Neural-network predictions for known or invented materials:

Within ML-HSE, monoclinic CsGd3Ti2CuO10 [Cm] is found to have a predicted E_gap of 3.27 eV. TbPt4Fe8 [I4/mmm] was studied in ML-r²SCAN, where its enthalpy of formation equals -0.32 eV atom⁻¹. Within ML-r2SCAN with HSE06's shift, amorphous Si60La26Cr14 oxide (remark: a learned potential made the glass; this method failed a lab check) is found to have a predicted optical band gap (Tauc) of 4.58 eV. Within ML-r²SCAN, the (01-12) facet of rhombohedral Y4O2Se [R-3m] is found to have an electron work function of 2.73 eV. Within ML-r²SCAN, the (001) facet of tetragonal Ti5S4 [I4/m] is found to have a H adsorption energy (r2SCAN) of -0.41 eV. Within ML-r2SCAN+rVV10, amorphous C58Si37Ni5 at 2.501 g/cm³ (remark: a learned potential made the glass) is found to have an energy of formation ΔEf of 0.40 eV atom⁻¹. I4/mmm Ca4As2O(001) on a R-3m KErTe2(10-14) substrate was studied in ML-r2SCAN+rVV10 (remark: this method failed a lab check), where its work of separation equals 0.73 J/m^2. Within an ML model of a dielectric-dependent hybrid + SOC, the CaHfO3/PbZr0.5Ge0.5O3 heterojunction (substrate: La0.5Y0.5ScO3(001)) (remark: this method failed a lab check) is found to have a conduction band lineup (second layer measured from the first layer) of -2.35 eV. Ga3TiS4 [P-43m] was studied in ML-HSE, where its predicted E_gap equals 0.14 eV. Pd and Fe on each other's sites in Fe2Pd3Zn [Cmmm] (charge: 0) was studied in ML-r²SCAN, where its site-exchange energy for two neighboring atoms equals 0.16 eV. monoclinic La2Ga2Ge3 [C2/m] was studied in ML-r²SCAN, where its enthalpy of formation equals -0.66 eV atom⁻¹. Within ML-r²SCAN, the FeSn/Ge(110) interface is found to have an areal energy density of the interface of 1.31 J/m^2. Within an ML model of the study of adsorption in HSE06+D4 (starting from r2SCAN's structures), the (100) surface of Ti7ReN8 [Fm-3m] is found to have a nitrogen adsorption energy E_ads at the HSE06-D4 level of -0.26 eV. Within ML-DD-RSH-CAM, Se vacancy in SiSe4 [Iba2] (remark: further charges may be stable) is found to have a transition level ε(+/0) measured from the VBM of 0.34 eV. Within ML-r2SCAN+rVV10, Fm-3m SrF2(110) on a P-4m2 GaInAs2(112) [zincblende (110)] substrate, fit 2 (remark: this method failed a lab check) is found to have a work of separation of 0.62 J/m^2. Within ML-r²SCAN, monoclinic Y2TaGa6Pd4Pt5 [P2_1/c] is found to have a predicted E_gap of 0.00 eV.